formula & symmetry & system & functional & vacuum work function [eV] \\
\hline
MoFeP$_2$ & Pmc2$_1$, no. 26 & (100)-oriented surface & ML-r²SCAN & 4.8 \\